Surrogate-model predictions

surrogate HSE06 run on wurtzite GaN (space group P63mc), Cd substituting for Ga and Zn occupying one Ga site on neighbouring sites finished: binding energy (positive if they attract) (Cd_Ga(-1) + Zn_Ga(-1) → Cd_Ga–Zn_Ga(-2)) = -0.49 eV
ML-predicted HSE06 run on rutile GeO2, Al_Ge-Zr_Ge complex finished: pair binding energy for a Fermi level at the valence band's top = 0.12 eV
ML-HSE06 run on diamond, arsenic on the carbon site paired with palladium at a carbon site finished: binding energy of the -1 complex = 3.2 eV
ML-HSE06 run on α-quartz SiO2, Mg on Si's site next to Sr on Si's site finished: binding energy (positive if they attract) (Mg_Si(-2) + Sr_Si(-2) → Mg_Si–Sr_Si(-4)) = -2.19 eV